Properties predicted by machine learning for materials that may not exist (not first-principles results):

When Nb6 Pt1 Ta1 (R-3m) is calculated with ML-DFT-r2SCAN, the ρ(300 K) is 24 μΩ·cm.
When Mg3 Pd2 (P-3m1) is calculated with ML-DFT-r2SCAN, the ρ(300 K) is 6 μΩ·cm.
We ran ML-DFT-PBEsol on B3 V2 (Cmcm) and found that its ρ(300 K) is 12 μΩ·cm.
We ran ML-PBEsol + SOC on tetragonal pentavanadium trisilicide and found that its ρ(300 K) is 68 μΩ·cm.